{"compound": "Sr2CuTeO6 (strontium copper tellurate)", "space_group": "No. 2", "system": "300 K", "method": "ML-DFT-r2SCAN", "isotopically pure lattice thermal conductivity [W/(m K)]": 1.91}
{"compound": "Bi2GeTe4", "space_group": "No. 166", "system": "temperature: 300", "method": "ML-r²SCAN+rVV10", "mean lattice thermal conductivity with one isotope of each element at 300 K by the Boltzmann equation in r2SCAN [W/(m K)]": 1.16}
{"compound": "SrBi(AlO3)2", "space_group": "No. 2", "system": "300 K", "method": "ML-DFT-r2SCAN", "isotopically pure lattice thermal conductivity [W/(m K)]": 3.7}
{"compound": "AlIrSe3S", "space_group": "Pnma", "system": "at 300 K", "method": "ML-DFT-r2SCAN", "isotopically pure lattice thermal conductivity [W/(m K)]": 13.5}